Neural-network predictions for possibly hypothetical materials:

ML-hybrid DFT (HSE06) run on strontium orthotitanate(111) [Fddd, No. 70], from the bulk band edges finished: VBM depth below vacuum = 4.68 eV
ML-DFT (r2SCAN) run on Cs2Sn(SO4)2·6H2O [P21/c], (100) surface, from the bulk band edges finished: VBM depth below vacuum = 6.65 eV